Neural-network predictions for known or invented materials (not simulated directly):

With ML-r2SCAN+rVV10, we obtain for the (100) facet of monoclinic Ni₂MnSe₆ (C2/m) a specific surface energy of 0.22 J m-2.
Calculations on the (100) facet of monoclinic C₁₀H₈N₄O₂ (P2₁/c) with ML-r2SCAN+U yield a specific surface energy of 0.09 J m-2.
With ML-r2SCAN+rVV10, we obtain for the (010) surface of InAlSeS2 (Cc) a specific surface energy of 0.59 J m-2.
With ML-r²SCAN, we obtain for the (001) facet of tetragonal MgPt₄Al₃ (I4/mmm) a specific surface energy of 1.58 J m-2.
With ML-r2SCAN+rVV10, we obtain for the (210) facet of orthorhombic Ca(OH)I (Pnma) a specific surface energy of 0.37 J m-2.
Calculations on the (112̄6) facet of rhombohedral ordered PbSe₀.₅S₀.₅ (R3̄m) with ML-r2SCAN+rVV10 yield a specific surface energy of 0.44 J m-2.
Calculations on the (113) surface of Zr2MnIr2CuAl2 (P-4m2) with ML-r²SCAN yield a specific surface energy of 1.96 J m-2.
With ML-r²SCAN, we obtain for the (311) surface of La2MnGe4 (Amm2) a specific surface energy of 0.88 J m-2.